ML-r2SCAN with HSE06 band edges predicts that diamond(100) contacted by ScCu (remark: this method failed a lab check) has an electron barrier of 4.12 eV.

ML-r2SCAN with HSE06 band edges predicts that Au5Sn on Ga2AsP(001) (remark: this method failed a lab check) has an electron barrier of 1.26 eV.